Neural-network predictions (not first-principles results)

ML-r²SCAN+rVV10 with HSE06 band edges run on fluorite-structured CaF₂(110) covered by Ga(010) finished: electron barrier = 4.18 eV
an ML model of a dielectric-dependent hybrid with spin–orbit coupling run on interface of BaₓSr₁₋ₓZrO₃ (x = 0.5) with BaₓSr₁₋ₓHfO₃ (x = 0.5), pseudomorphic on KTa₀.₇₅Nb₀.₂₅O₃(001) (remark: this method failed a lab check) finished: electron barrier from the first layer into the second = 0.46 eV
ML-DFT (r2SCAN) run on (Sm,Te)Ox-inserted amorphous SiO₂/HfO₂ (inserted cations: 50% Sm, 50% Te) (remark: a learned potential made the glass; this method failed a lab check; the HfO2 is largely crystalline) finished: threshold shift = -0.532 V
ML-DFT (r2SCAN) run on trigonal Ra₃Sc₂UO₉ [P3̄m1] finished: hole mass = 2.10 m_e
ML-r²SCAN+rVV10 run on monoclinic LuAs₃Te₆ [P2₁/m] finished: formation energy = -0.33 eV/atom
ML-DFT (r2SCAN) run on trigonal rubidium niobate [P3̄1c], Nb_Rb + Rb_Nb antisite pair, charge: 0 finished: energy to exchange two nearby atoms = 5.38 eV
ML-DFT (r2SCAN) run on monoclinic Y₈RuAu₂ [C2/m] finished: bulk modulus = 61 GPa
ML-r²SCAN on a learned potential's paths run on hexagonal SrNb₄O₁₁ [P6₃22], Sr vacancy migration, ion charge: 2, path: the easiest finished: migration barrier = 2.20 eV
ML-DFT (r2SCAN) run on orthorhombic Li₄Be₃O₅(201) surface [Imm2] finished: ionization potential = 4.83 eV
ML-r²SCAN+rVV10 run on Tl2SeO3 [C2/m] finished: hole mass = 1.52 m_e
ML-RPBE run on hexagonal YAgGe(112̄1) surface [P6̄2m] finished: adsorption energy of OH by RPBE = -1.71 eV
ML-r²SCAN+rVV10 run on tetragonal RaY₄Cu₂Si [P4/m], Cu_Si + Si_Cu antisite pair, charge: 0 finished: energy to exchange two nearby atoms = 0.38 eV
ML-DFT (r2SCAN) run on trigonal Ca₃Mg₆TeC₁₂ [P3̄] finished: electronic permittivity = 6.26
ML-DFT (r2SCAN) run on trigonal Na₂Ra₃HgAs₂Se₂ [P3̄m1], neutral missing Se atom, under selenium-rich conditions finished: formation energy = 4.70 eV
ML-DFT (r2SCAN) run on tetragonal Ca₃CoF₈ [I4/mmm], at T = 300 K finished: isotopically pure lattice thermal conductivity = 4.5 W/(m K)
ML-r²SCAN+rVV10 run on cubic BaZrO₃(110) grown on cubic IrSb₃(110) (remark: this method failed a lab check) finished: work of separation = 0.95 J/m²
ML-hybrid DFT (HSE06) run on triclinic CdSn₃Se₄O₁₆ [P1̄] finished: electronic permittivity = 3.33
ML-r²SCAN+rVV10 run on triclinic Zn₁₅Ga₂Te₉Se₉ [P1] (remark: without LO-TO splitting) finished: highest zone-center phonon = 234 cm-1
ML-r²SCAN+rVV10 with HSE06 band edges run on monolayer GaTe on ZrC(100) (remark: this method failed a lab check) finished: electron barrier = 0.49 eV
ML-HSE06, on the structure from r²SCAN+U run on AlRuV2O8 [P-1] finished: electronic permittivity = 6.21
ML-DD-RSH-CAM run on orthorhombic AgBiSCl₂ [Cmcm], substitutional Te impurity at the Bi site (remark: further charges may be stable) finished: transition level above valence band (+1/0) = 1.40 eV
ML-r²SCAN+U run on trigonal Ca₃Co₃(TeO₆)(PO₄)₂ [P321], at T = 300 K finished: isotopically pure lattice thermal conductivity = 1.05 W/(m K)
ML-r²SCAN+U run on orthorhombic Na₃PuO₄ [Cmmm] finished: shear modulus = 41.8 GPa
ML-r²SCAN with hybrid band edges run on a-SiO₀.₈N₀.₈ deposited on SiGe₃ (remark: a learned potential made the glass; this method failed a lab check) finished: electron barrier = 3.10 eV
ML-r²SCAN+rVV10 run on monoclinic KLaS₃ [Cm] finished: electron effective mass = 0.83 m_e
ML-hybrid DFT (HSE06) run on orthorhombic Pd₈ZnLi₂ [Immm] finished: estimated band gap = 0.00 eV
ML-DFT (r2SCAN) run on tetragonal Ca₂Ir₂Zn₃ [I4/m] finished: plasma frequency = 3.41 eV
ML-r²SCAN+rVV10 run on melt-quenched amorphous S-Pb (16 at.% Pb, balance S) (remark: a learned potential made the glass) finished: density = 3.31 g/cm³
ML-DFT (r2SCAN) run on orthorhombic Zr₂Nb₂In₂Mo₄C₃N₆ [Cmmm] finished: bulk modulus = 219 GPa
ML-DFT (r2SCAN) run on trigonal RaAgO₂ [P3₁21] finished: formation energy = -1.44 eV/atom
ML-DFT (r2SCAN) run on orthorhombic Sr₂ThH₈ [Immm] finished: electron effective mass = 0.95 m_e
ML-r²SCAN with HSE06 band edges run on orthorhombic lanthanum aluminate [Cmcm], substitutional Mg impurity at the Al site, defect formation energy minimized over growth conditions (remark: further charges may be stable) finished: formation energy with Fermi level in mid gap = 0.27 eV